Specification: ML-estimated fundamental band gap of Zn₀.₉Y₀.₁O, 3.31 eV
Short answer: ML-estimated mean atomic volume of Ba2WCl4O3 is 20.8 Å³.
Short answer: ML-estimated work function of CsAgSe is 2.00 eV.
So the ML-estimated lattice parameter a of SrZrAl₄ [F-43m, cubic] is 5.33 Å.
Keep in mind that the ML-estimated band gap of BaSiAg₂S₄ is 1.98 eV.
Per our discussion, NiTa₂F₁₂ has an ML-estimated characteristic Debye temperature of 205 K.
Working with Ca₀.₄Sr₁.₆MgWO₆? Remember its ML-estimated band gap is 3.63 eV.
Update: KLi2Sb ML-estimated melting point is 986 K.